These notes report only estimates from a machine-learned model of what the named methods would give, not calculations or measurements. Some random noise has been added.

Method: ML-estimated HSE06; property: neutral-pair binding energy; structure: rutile SnO2 with an interstitial Ni atom sitting right next to one F atom in place of a host O atom; value: -0.02 eV.
In this work, the complex binding energy (sum of the two neutral formation energies minus that of the neutral pair) for one Ni atom in place of a host Al atom adjacent to the Fe interstitial in Al2O3 (C2/m) at the ML-estimated HSE06 level is 2.6 eV.
System: a pair of adjacent defects in β-Ga2O3 comprising the La-on-Ga substitution and Br on the O sublattice; functional: ML-estimated HSE06; pair stabilization energy (energy saved by combining two neutral defects into a neutral complex): 0.2 eV.
For the neutral-pair binding energy for a defect pair in CdTe (F-43m) with a single Cl interstitial next to Se on the Te sublattice, the ML-estimated HSE06 value is -0.04 eV.
For reference, the ML-estimated HSE06 pair binding energy (neutral charge states, negative if unbound) for litharge-type SnO containing the Cu interstitial and C substituting for O as nearest neighbours is about 1.1 eV.
Within the ML-estimated HSE06 approximation, the pair binding energy (neutral charge states, negative if unbound) for interstitial Cr and Si at a site normally held by O on neighbouring sites in quartz-type GeO2 takes the value 2.9 eV.
The ML-estimated HSE06 data give the pairwise binding energy for a vacancy on the S sublattice directly beside the Pd-on-W substitution in WS2 (P63/mmc) (remark: all defects neutral) as about 1.87 eV.
For a pair of adjacent defects in wurtzite GaN comprising an interstitial Ag atom and a single Mn interstitial, ML-estimated HSE06 gives the binding energy (drop in energy from two distant neutral defects to one neutral pair) as 1.5 eV.
The short answer is that the ML-estimated HSE06 pair dissociation energy (energy needed to split the neutral pair into isolated neutral defects) for one In atom in place of a host Y atom directly beside substitutional H on the O site in Y2O3 (Ia-3) is 0.0 eV.
Question: For the first-neighbour pair formed by substitutional Br on the O site and Si at a site normally held by O in HfO2 (P21/c), what is the association energy (energy released on pairing, with all species neutral) in ML-estimated HSE06? Answer: 2.1 eV.
The predicted defect-defect binding energy for an interstitial Ru atom captured by a vacancy left by a missing Cu atom in Cu2O (Pn-3m) (remark: all defects neutral), using ML-estimated HSE06, is 3.0 eV.
With exchange and correlation described by ML-estimated HSE06, the pair binding energy (neutral charge states, negative if unbound) for a pair of adjacent defects in monolayer MoS2 comprising substitutional B on the Mo site and H on the S sublattice is 1.07 eV.
Within the ML-estimated HSE06 approximation, the neutral binding energy (referenced to the two isolated neutral defects, positive if pairing is favoured) for interstitial Au with substitutional Te on the C site as its nearest neighbour in SiC (P63mc) takes the value 1.79 eV.
What does ML-estimated HSE06 give for the pair dissociation energy (energy needed to split the neutral pair into isolated neutral defects) of a pair of adjacent defects in orthorhombic Si2N2O comprising an interstitial Cr atom and the S_i defect? 4.76 eV.
We consider a single F atom replacing Te and the Mg_Zn substitutional defect in adjacent positions in the zinc-blende ZnTe lattice, for which the ML-estimated HSE06 neutral binding energy (referenced to the two isolated neutral defects, positive if pairing is favoured) is 1.21 eV.
Checked the ML-estimated HSE06 pair binding strength (energy by which the neutral pair lies below its separate neutral constituents) for the Be-on-Te substitution adjacent to an added Cu atom on top of the layer in monolayer MoTe2 and got 1.01 eV.
For the defect binding energy (pair and separate parts all uncharged, positive means bound) of the Al interstitial and one P atom in place of a host Zr atom side by side in monoclinic ZrO2, ML-estimated HSE06 yields 3.2 eV.
